Machine-learning estimates, not calculations

With ML-predicted HSE06 hybrid DFT, we obtain for the Cd<sub>B</sub>–Al<sub>B</sub> center in h-BN (remark: shallow levels aren't counted) a (+/0) donor level above the valence band of 0.79 eV.
With ML-HSE06 hybrid DFT, we obtain for the H<sub>i</sub>–Zn<sub>W</sub> center in 2H-WSe<sub>2</sub> (remark: shallow levels aren't counted) a (−/3−) transition level above the valence band of 1.18 eV.
Calculations on Cd on Cu's site next to interstitial Be in Cu2O [Pn-3m] with ML-HSE06 hybrid DFT (remark: shallow levels aren't counted) yield a (3+/2+) triple donor level above the valence band of 0.23 eV.
Calculations on the Si<sub>La</sub>–As<sub>Al</sub> center in rhombohedral perovskite LaAlO<sub>3</sub> with surrogate HSE06 hybrid DFT (remark: shallow levels aren't counted) yield a (−/3−) transition level above the valence band of 4.78 eV.
With ML-HSE06 hybrid DFT, we obtain for the Sc<sub>Y</sub>–Al<sub>Y</sub> center in cubic Y<sub>2</sub>O<sub>3</sub> (remark: shallow levels aren't counted) a (−/2−) double acceptor level above the valence band of 5.44 eV.
With ML-predicted HSE06 hybrid DFT, we obtain for the Mn<sub>i</sub>–F<sub>i</sub> center in alpha-CaF<sub>2</sub> (remark: shallow levels aren't counted) a (+/0) donor level above the valence band of 4.9 eV.
Calculations on the Y<sub>Hf</sub>–As<sub>Zr</sub> center in ordered Hf<sub>0.5</sub>Zr<sub>0.5</sub>O<sub>2</sub> [No. 7] (alloy in an ordered configuration) with ML-predicted HSE06 hybrid DFT (remark: shallow levels aren't counted) yield a (2−/4−) transition level above the valence band of 4.88 eV.
With ML-estimated HSE06 hybrid DFT, we obtain for the W<sub>Ga</sub>–Fe<sub>Ga</sub> center in zinc-blende GaP (remark: shallow levels aren't counted) a (2+/+) double donor level above the valence band of 0.29 eV.
Calculations on the Si<sub>Ge</sub>–Pd<sub>Ge</sub> center in diamond-cubic Ge with ML-predicted HSE06 hybrid DFT (remark: shallow levels aren't counted) yield a (0/−) acceptor level above the valence band of 0.44 eV.
With ML-HSE06 hybrid DFT, we obtain for the Si<sub>i</sub>–O<sub>Ge</sub> center in zinc-blende Si<sub>0.5</sub>Ge<sub>0.5</sub> [No. 216] (alloy in an ordered configuration) (remark: shallow levels aren't counted) a (+/0) donor level above the valence band of 0.18 eV.
Calculations on Be on Ga's site next to interstitial C in zinc-blende GaAs [F-43m] with ML-estimated HSE06 hybrid DFT (remark: shallow levels aren't counted) yield a (+/0) donor level above the valence band of 0.46 eV.
With estimated HSE06 hybrid DFT, we obtain for the Cr<sub>i</sub>–Cl<sub>i</sub> center in diamond cubic Si (remark: shallow levels aren't counted) a (+/0) donor level above the valence band of 0.99 eV.
Calculations on F on P's site next to Sn on In's site in zinc-blende InP [F-43m] with ML-estimated HSE06 hybrid DFT (remark: shallow levels aren't counted) yield a (+/0) donor level above the valence band of 1.25 eV.
Calculations on the V<sub>O</sub>–V<sub>O</sub> center in monoclinic ZrO<sub>2</sub> [No. 14] with ML-HSE06 hybrid DFT (remark: shallow levels aren't counted) yield a (+/0) donor level above the valence band of 4.12 eV.
With estimated HSE06 hybrid DFT, we obtain for C on Ti's site next to interstitial Be in anatase TiO2 [I41/amd] (remark: shallow levels aren't counted) a (2+/0) transition level above the valence band of 3.5 eV.
With surrogate HSE06 hybrid DFT, we obtain for the W<sub>Ti</sub>–Ga<sub>Sr</sub> center in tetragonal SrTiO<sub>3</sub> (remark: shallow levels aren't counted) a (2+/+) double donor level above the valence band of 3.11 eV.
With estimated HSE06 hybrid DFT, we obtain for the V<sub>Sb</sub>–P<sub>Ga</sub> center in zinc-blende GaSb (remark: shallow levels aren't counted) a (+/0) donor level above the valence band of 0.44 eV.
With ML-predicted HSE06 hybrid DFT, we obtain for W on Hf's site next to interstitial Fe in monoclinic HfO2 [P21/c] (remark: shallow levels aren't counted) a (+/0) donor level above the valence band of 3.65 eV.
With ML-estimated HSE06 hybrid DFT, we obtain for Ge on Sn's site next to In on Sn's site in rutile SnO2 [P42/mnm] (remark: shallow levels aren't counted) a (+/0) donor level above the valence band of 0.26 eV.
With estimated HSE06 hybrid DFT, we obtain for the N<sub>i</sub>–F<sub>i</sub> center in 4H-SiC (remark: shallow levels aren't counted) a (0/−) acceptor level above the valence band of 2.01 eV.
With ML-HSE06 hybrid DFT, we obtain for Ag on Ga's site next to Cd on Ga's site in wurtzite GaN [P63mc] (remark: shallow levels aren't counted) a (+/0) donor level above the valence band of 0.08 eV.
With estimated HSE06 hybrid DFT, we obtain for In on Al's site next to S on N's site in wurtzite AlN [P63mc] (remark: shallow levels aren't counted) a (+/0) donor level above the valence band of 5.02 eV.
Calculations on the C<sub>i</sub>–Fe<sub>Mo</sub> center in molybdenite (MoS<sub>2</sub>) [No. 194] with ML-predicted HSE06 hybrid DFT (remark: shallow levels aren't counted) yield a (0/−) acceptor level above the valence band of 1.35 eV.
With ML-HSE06 hybrid DFT, we obtain for the V<sub>Si</sub>–Ba<sub>Si</sub> center in beta-Si<sub>3</sub>N<sub>4</sub> [No. 176] (remark: shallow levels aren't counted) a (3−/4−) transition level above the valence band of 3.59 eV.